Estimates for ideal, clean interfaces

When P63/mmc MnSb(10-10) on Fd-3m ZnAl2O4(110) is calculated with ML-predicted r²SCAN+rVV10 (remark: this method failed a lab check: work of separation), the work of separation is 1.17 J/m². When tetragonal SrGa4(112) on tetragonal Sr2Nb5O9(001) is calculated with ML-predicted r²SCAN+rVV10, the work of separation is 0.87 J/m². We ran ML-predicted r²SCAN+rVV10 on La(001) deposited on rhombohedral trifluoride-type AlF3(01−12) (remark: this method failed a lab check: a work of adhesion's change between two substrates) and found that its work of separation is 1.01 J/m². When Fd-3m Ge(111) on P-3m1 BaMg2Sb2(0001) is calculated with ML-predicted r²SCAN+rVV10, the work of separation is 1.06 J/m². We ran ML-predicted r²SCAN+rVV10 on cubic NiSi2(111) on tetragonal CuAlSe2(101) (remark: this method failed a lab check: work of separation) and found that its work of separation is 1.1 J/m². When rhombohedral KSmS2(0001) on tetragonal BaSe3(101) is calculated with ML-predicted r²SCAN+rVV10, the work of separation is 0.49 J/m². We ran ML-predicted r²SCAN+rVV10 on Fm-3m Ag(110) on Pm-3m ScAl3(100) and found that its work of separation is 2.16 J/m². When cubic YNi2(111) on tetragonal AuI(001) is calculated with ML-predicted r²SCAN+rVV10 (remark: this method failed a lab check: work of separation), the work of separation is 1.97 J/m². We ran ML-predicted r²SCAN+rVV10 on hexagonal Ti(10-10) on orthorhombic Rb2PtS2(001) (remark: this method failed a lab check: work of separation) and found that its work of separation is 0.56 J/m². When orthorhombic Co2Si(100) on orthorhombic NbB(010) is calculated with ML-predicted r²SCAN+rVV10, the work of separation is 6.05 J/m². We ran ML-predicted r²SCAN+rVV10 on cubic Pd3Sn(111) on cubic NdCd(111) and found that its work of separation is 2.95 J/m². We ran ML-predicted r²SCAN+rVV10 on cubic Mo3Al2C(100) on W(100) (Im-3m) and found that its work of separation is 6.48 J/m². We ran ML-predicted r²SCAN+rVV10 on CuPd(110) deposited on orthorhombic perovskite-type LaGaO3(100) (remark: this method failed a lab check: a work of adhesion's change between two substrates) and found that its work of separation is 1.45 J/m². We ran ML-predicted r²SCAN+rVV10 on P42/mnm RuO2(110) on Pmn21 Cu2MgSiS4(010) (remark: this method failed a lab check: work of separation) and found that its work of separation is 1.07 J/m². When orthorhombic SrGd2O4(100) on rhombohedral Sr2NI(0001) is calculated with ML-predicted r²SCAN+rVV10, the work of separation is 0.24 J/m². We ran ML-predicted r²SCAN+rVV10 on R3m BaTiO3(11-20) on Pm-3m KMgF3(110) and found that its work of separation is 2.24 J/m². We ran ML-predicted r²SCAN+rVV10 on Fm-3m VN(100) on P63/mmc MoSe2(0001) (remark: this method failed a lab check: work of separation) and found that its work of separation is 0.64 J/m². When Fd-3m HfW2(100) on P21/m HfS3(001) is calculated with ML-predicted r²SCAN+rVV10 (remark: this method failed a lab check: work of separation), the work of separation is 2.84 J/m². We ran ML-predicted r²SCAN+rVV10 on Ir(001) deposited on tugarinovite-type MoO2(010) (remark: this method has passed no lab check, and failed one on pairs that react) and found that its work of separation is 2.39 J/m². We ran ML-predicted r²SCAN+rVV10 on cubic Ir2P(100) on tetragonal W2B(211) and found that its work of separation is 5.89 J/m². We ran ML-predicted r²SCAN+rVV10 on P6/mmm TiB2(10-11) on P6/mmm ScB2(0001) and found that its work of separation is 4.71 J/m². When tetragonal TiAl(110) on rhombohedral RbSmSe2(10-14) is calculated with ML-predicted r²SCAN+rVV10 (remark: this method failed a lab check: work of separation), the work of separation is 0.98 J/m². When cubic MgAu(110) on orthorhombic CuSe2(101) is calculated with ML-predicted r²SCAN+rVV10, the work of separation is 1.24 J/m². When rhombohedral Zr3O(0001) on tetragonal BaTiO3(100) is calculated with ML-predicted r²SCAN+rVV10 (remark: this method failed a lab check: work of separation), the work of separation is 3.26 J/m².